Output of a DFT surrogate for materials that may not exist (not first-principles results)

When cobalt incorporated on the gallium sublattice (CoGa) in tetragonal LiGa2AsSe2 [No. 119] (growth conditions giving the lowest defect formation energy) is calculated with ML-r2SCAN+rVV10 with HSE06 band edges (remark: further charges may be stable), the defect formation energy E^f for a mid-gap Fermi level is 0.89 eV.